Machine-learning estimates, not calculations

We ran ML-estimated HSE on Li on Hf's site next to a vacancy of Hf in HfO2 (Pca21) and found that its pair binding energy (> 0 is attractive) for E_F at the CBM is -1.31 eV.
We ran ML-HSE on the Mg(Zn)–H(i) center in zinc-blende ZnSe and found that its pair binding energy (> 0 is attractive) for E_F at midgap is 0.17 eV.
We ran ML-estimated HSE on the Ca(C)–O(i) center in 4H-SiC (P6_3mc) and found that its pair binding energy (> 0 is attractive) for (Ca(C)-O(i))′ formed from Ca(C)′ + O(i)× is 1.54 eV.
We ran estimated HSE on the Sn(Si)–F(i) center in zinc-blende Si0.5Ge0.5 (F-43m) (ordered mixed crystal) and found that its pair binding energy (> 0 is attractive) for (Sn(Si)-F(i))• formed from Sn(Si)× + F(i)• is -0.01 eV.
When the Sc(Hf)–F(i) center in ordered Hf0.5Zr0.5O2 (Pc) (ordered mixed crystal) is calculated with surrogate HSE, the pair binding energy (> 0 is attractive) for (Sc(Hf)-F(i))′′ formed from Sc(Hf)′ + F(i)′ is 0.03 eV.
We ran ML-estimated HSE on the Hf(Al)–K(i) center in α-Al2O3 and found that its pair binding energy (> 0 is attractive) for (Hf(Al)-K(i))× formed from Hf(Al)′ + K(i)• is 1.46 eV.
When the Ge(Ga)–Be(i) center in β-Ga2O3 (C2/m) is calculated with estimated HSE, the pair binding energy (> 0 is attractive) for (Ge(Ga)-Be(i))• formed from Ge(Ga)• + Be(i)× is 0.24 eV.
We ran estimated HSE on the Si(B)–Cu(i) center in h-BN and found that its pair binding energy (> 0 is attractive) for neutral defects is 2.52 eV.
We ran ML-estimated HSE on the v(Si)–Na(i) center in alpha-quartz SiO2 (P3_221) and found that its pair binding energy (> 0 is attractive) for (v(Si)-Na(i))′ formed from v(Si)′′ + Na(i)• is 3.93 eV.
When the Be(Al)–F(As) center in zinc-blende AlAs (F-43m) is calculated with ML-HSE, the pair binding energy (> 0 is attractive) for E_F at the CBM is 0.06 eV.
We ran estimated HSE on the Hf(Mo)–O(i) center in 2H-MoS2 (P6_3/mmc) and found that its pair binding energy (> 0 is attractive) for E_F at midgap is 0.17 eV.
We ran ML-predicted HSE on the F(O)–Ta(Sn) center in α-SnO (P4/nmm) and found that its pair binding energy (> 0 is attractive) for (F(O)-Ta(Sn))•• formed from F(O)• + Ta(Sn)• is -0.3 eV.
We ran ML-HSE on F on S's site next to Mo on Zn's site in zinc-blende ZnS (F-43m) and found that its pair binding energy (> 0 is attractive) for (F(S)-Mo(Zn))••• formed from F(S)• + Mo(Zn)•• is -0.7 eV.
We ran ML-predicted HSE on the Cu(Be)–Mo(Be) center in wurtzite BeO and found that its pair binding energy (> 0 is attractive) for neutral defects is 2.74 eV.
When the Al(In)–Na(In) center in cubic In2O3 is calculated with surrogate HSE, the pair binding energy (> 0 is attractive) for (Al(In)-Na(In))× formed from Al(In)× + Na(In)× is 0.57 eV.
We ran ML-predicted HSE on the H(i)–Li(i) center in cubic diamond (C) and found that its pair binding energy (> 0 is attractive) for (H(i)-Li(i))• formed from H(i)× + Li(i)• is 1.02 eV.